Calculated results with some random noise added

crystal & space group & system & method & remark & result \\
\hline
4H-SiC & P63mc & complex of phosphorus substituting for carbon and phosphorus in place of one carbon atom & approximate HSE06 & - & binding energy at E_F = mid-gap -0.39 eV \\
wurtzite GaN & - & first-neighbour pair formed by substitutional Al on the Ga site and one Ga atom in an interstitial position & approximate HSE06 & Al_Ga–Ga_i(+3) has rearranged away from the named sites & energy lowering upon pairing, Al_Ga(0) + Ga_i(+3) → Al_Ga–Ga_i(+3) 0.38 eV \\